ML estimates for possibly hypothetical materials (not first-principles results).

| crystal | symmetry | case | method | remark | result |
|---|---|---|---|---|---|
| Sr0.5Ba0.5HfO3/BaTiO3 heterostructure (substrate: SrSnO3(001)) | - | - | an ML model of a dielectric-dependent hybrid + spin-orbit coupling | this method failed a lab check | hole barrier from the first layer into the second -0.8 eV |
| Nb4SiLa2 | Cmcm | - | ML-r²SCAN, quasi-harmonic to first order | - | mean linear thermal expansion at 300 K by r2SCAN 8 10⁻⁶/K |
| a-Te0.83Ga0.13Sb0.04 | - | - | an ML model of a learned potential | - | density 5.7 g/cm³ |
| Al2GeS4 | Cccm, No. 66 | v_Al | ML-r²SCAN with HSE06 band edges | further charges may be stable | transition level above valence band (0/-1) 0.5 eV |